Formula, Symmetry, System, Method, Remark, Result
orthorhombic AuC2GaN2Te6, "Cmmm, orthorhombic", -, ML-r2SCAN meta-GGA, -, estimated E_g 0.06 eV
monoclinic AgCoF6In, "P21/c, monoclinic", -, ML-r2SCAN+U, -, electron effective mass m* 0.54 mₑ
B4P3S4, P312, interstitial H, "an ML model of the study of a defect (r2SCAN+rVV10, against HSE06's band edges)", further charges may be stable, "defect formation energy E_f (E_F at midgap, most favorable chemical potentials) 1.97 eV"
trigonal GaO4SiTl, "P31c, trigonal", -, ML-HSE06 hybrid DFT, -, high-frequency dielectric constant 3.13
tetragonal Cu2EuF8Na, "I422, tetragonal", -, ML-r2SCAN meta-GGA, -, E_f -2.78 eV per atom
monoclinic Bi2O5Sr2, "P21/m, monoclinic", vacant Bi site, ML-r2SCAN with HSE06 band edges, further charges may be stable, charge-state transition level (0/-) referenced to the VBM 1.71 eV
monoclinic Ba2CrNbSe6, "C2/m, monoclinic", -, ML-r2SCAN meta-GGA, without LO-TO splitting, highest Γ-point phonon frequency 295 cm^-1
Sc2MoGaC2, P63/mmc, -, "ML-r2SCAN, quasi-harmonic to first order", -, α_V/3 at 300 K (r2SCAN) 7.7 ppm/K
Co(0001) on NaF(001) (rock salt structure), -, -, ML-r2SCAN+rVV10 with HSE06 band edges, -, barrier height Φ_Bn 4.14 eV
In0.8125Al0.1875As0.25P0.75–AlAs1−xPx (x = 0.6875) heterointerface on GaAs(001), -, -, ML-HSE06+SOC, this method failed a lab check, valence-band edge of In0.8125Al0.1875As0.25P0.75 above that of AlAs0.3125P0.6875 0.48 eV
NbIr on InGaAs2(110), -, -, ML-r2SCAN with HSE06 band edges, this method failed a lab check, barrier height Φ_Bn -0.13 eV
PtAl2 on InAlP2(001), -, -, ML-r2SCAN meta-GGA, -, interface energy 0.89 J m-2
amorphous W83Al15Si2 oxide, -, -, ML-r2SCAN with HSE06's shift, a learned potential made the glass; this method failed a lab check, estimated Tauc-plot optical bandgap 4.09 eV
AuMg2, Fm-3m, "Mg migration by the interstitial mechanism, path: the easiest", ML-r2SCAN on a learned potential's paths, -, migration energy barrier 0.51 eV
tetragonal Br2CdCl, "I4/mmm, tetragonal", -, ML-r2SCAN+U+rVV10, -, m_h* 1.95 mₑ
ScPt on AlP(110), -, -, ML-r2SCAN meta-GGA, -, interface energy 0.45 J m-2
tetragonal Ge2Si2Th (101), "P4/nmm, tetragonal", -, ML-r2SCAN meta-GGA, -, work function Φ 3.89 eV
monoclinic AlO3Rb3, "C2/m, monoclinic", -, ML-r2SCAN meta-GGA, -, ε_s 8.6
trigonal F6Tl2W, "P-3m1, trigonal", -, ML-r2SCAN+U, -, electron effective mass m* 13.0 mₑ
Sr0.5Pb0.5Sn0.75Ti0.25O3–LaxBi1−xInO3 (x = 0.5) heterointerface on KNbO3(001), -, -, an ML model of a dielectric-dependent hybrid+SOC, this method failed a lab check, conduction-band edge of La0.5Bi0.5InO3 above that of Sr0.5Pb0.5Sn0.75Ti0.25O3 0.28 eV
CaCd2Se3, P21/m, -, ML-r2SCAN+rVV10, -, electron effective mass m* 0.206 mₑ
Al0.5625Ga0.4375As0.9375Sb0.0625–InxGa1−xP (x = 0.75) heterointerface on GaAs(001), -, -, ML-HSE06+SOC, this method failed a lab check, conduction-band edge of In0.75Ga0.25P above that of Al0.5625Ga0.4375As0.9375Sb0.0625 -0.41 eV
triclinic C2Ga3Ge3NO18, "P-1, triclinic", -, ML-r2SCAN meta-GGA, without LO-TO splitting, highest Γ-point phonon frequency 1747 cm^-1
triclinic Li3Na3O6PaTl, "P1, triclinic", -, ML-r2SCAN meta-GGA, -, E_f -2.21 eV per atom
KNb0.75Sb0.25O3/SrZrO3 on LSAT(001), -, -, an ML model of a dielectric-dependent hybrid+SOC, this method failed a lab check, conduction-band edge of SrZrO3 above that of KNb0.75Sb0.25O3 2.55 eV
MgMoN2(10-10) [P63/mmc]/GaP(100) [F-43m] heterostructure, -, -, ML-r2SCAN+rVV10 with HSE06 band edges, -, valence-band edge of MgMoN2 above that of GaP 1.12 eV
amorphous SiO2–HfO2 dielectric stack incorporating a layer of Ac–Pm–O with cation fractions of 50% Ac and 50% Pm, -, -, ML-r2SCAN meta-GGA, a learned potential made the glass; this method failed a lab check; the HfO2 is largely crystalline, threshold voltage shift -0.585 V
rhombohedral CrLiO6RuSr, "R-3, rhombohedral", -, ML-r2SCAN meta-GGA, -, electron effective mass m* 3.9 mₑ
KLiThSe3, Cmcm, -, ML-r2SCAN+rVV10, -, E_f -1.80 eV per atom
monoclinic P4Zn, "P21/c, monoclinic", "Zn interstitial migration, ion charge: 2, path: the easiest", ML-HSE06 on a learned potential's paths, -, migration energy barrier 0.55 eV
glassy Ga28Si8Se32S32, -, -, an ML model of a learned potential, -, ρ_mass 3.52 g/cm^3
MgNb2Co3Bi3, Cc, -, ML-r2SCAN meta-GGA, -, E_f -0.08 eV per atom